ML-r2SCAN predicts that the (100) surface of YZn16Hf7O32 in C2/m has a WF of 5.53 eV.

ML-r2SCAN+rVV10 with HSE06 band edges predicts that orthorhombic BaBr2(001) grown on orthorhombic CaNb2O6(100) has a valence-band offset (BaBr2 minus CaNb2O6) of 0.83 eV.

ML-r2SCAN predicts that Cs3Mg2PaO6 in No. 164 has a hole eff. mass of 2.75 mₑ.

ML-r2SCAN with hybrid band edges predicts that GaN covered by a-Ta0.9Y0.1Se2.4 (remark: a learned potential made the glass; this method failed a lab check) has a conduction-band offset (Ta0.9Y0.1Se2.4 minus GaN) of 0.90 eV.

ML-r2SCAN+rVV10 on a learned potential's paths gives barium diffusion via vacancies in ordered Ba0.8Ca0.2S in No. 79 (ion charge: 2, path: the easiest) a diffusion energy barrier of 1.44 eV.

ML-r2SCANh gives Na2Mg3Si2 in No. 160 (remark: without LO-TO splitting) a highest-frequency Γ mode without LO–TO splitting of 337 cm^-1.

ML-r2SCAN gives amorphous W67Al16Ti17 (remark: a learned potential made the glass) a formation energy relative to the pure elements of 0.22 eV per atom.

ML-r2SCAN gives BaRh4AlSi2 (112) in No. 123 a WF of 3.69 eV.

ML-HSE06 predicts that Hg8Cd7NiO16 in No. 12 has an enthalpy of formation of -0.68 eV per atom.

ML-HSE06 predicts that H4Au5C5Se2S4 in No. 74 has a predicted bandgap of 0.93 eV.

ML-r2SCAN+rVV10 predicts that orthorhombic SrIn2O4(001) on an orthorhombic CaTiO3(001) substrate (remark: this method failed a lab check) has a work of separation per unit area of 1.58 J/m2.

ML-RPBE predicts that the (010) surface of Zr2PtN in Cmcm has a ΔE_ads(OH) at the RPBE level of -1.08 eV.

ML-r2SCAN+rVV10 predicts that cubic ZrC(100) on an orthorhombic Ba3P4(110) substrate (remark: this method failed a lab check) has a work of separation per unit area of 0.86 J/m2.

ML-PBEsol gives Ti3Ga2Al in No. 227 a shear modulus of 65 GPa.

ML-r2SCAN predicts that Nb2AlO2 (01-13) in No. 164 has an E_surf of 1.39 J/m2.

ML-r2SCAN predicts that the (110) surface of ZrSe12 in Fm-3m has an E_surf of 0.12 J/m2.

ML-r2SCAN+rVV10 with HSE06 band edges gives cubic ScNi2(100)/trigonal CaCd2P2(10-11), coincidence cell 3 (remark: this method failed a lab check) an electron injection barrier of 0.53 eV.

ML-r2SCAN gives YMoN2 (001) in No. 59 a WF of 2.74 eV.

ML-r2SCAN gives paired Ge-on-Mg and Mg-on-Ge antisites in Mg2Mo5GeB2 in No. 127 (charge: 0) a site-exchange energy for two neighboring atoms of 1.76 eV.

ML-r2SCAN+rVV10 with HSE06 band edges gives tetragonal CaCrO4(100) grown on tetragonal SnO2(100) a valence-band offset (CaCrO4 minus SnO2) of -0.28 eV.

ML-r2SCAN with HSE06 band edges gives a film of LaZn4 on AlP(001) (remark: this method failed a lab check) an electron injection barrier of 0.41 eV.

ML-HSE06 predicts that C15H8Br2O3 in P-1 has an ε_inf of 3.19.

ML-r2SCAN gives VAgGa2 in No. 123 a shear modulus of 56 GPa.

ML-r2SCAN+rVV10 predicts that MgSO4 in I-4 has a predicted bandgap of 6.42 eV.